Predictions of a model fitted to DFT for materials that may not exist (not calculations).

an ML model of a dielectric-dependent hybrid with spin–orbit coupling gives a NaSb0.75Ta0.25O3/SrSnO3 heterostructure, strained to SrTiO3 (001) (remark: this method failed a lab check) an electron barrier from the first layer into the second of 0.40 eV.
an ML model of a dielectric-dependent hybrid with spin–orbit coupling gives BiInO3/SrZr0.25Hf0.75O3 on KTaO3(001) (remark: this method failed a lab check) an electron barrier from the first layer into the second of 1.46 eV.
an ML model of a dielectric-dependent hybrid with spin–orbit coupling gives a KNbO3/Pb0.5Ba0.5HfO3 heterostructure, strained to CaZrO3 (001) (remark: this method failed a lab check) an electron barrier from the first layer into the second of 1.47 eV.
an ML model of a dielectric-dependent hybrid with spin–orbit coupling predicts that a NaSb0.25Nb0.75O3/LaGaO3 heterostructure, strained to NaSbO3 (001) (remark: this method failed a lab check) has an electron barrier from the first layer into the second of 2.15 eV.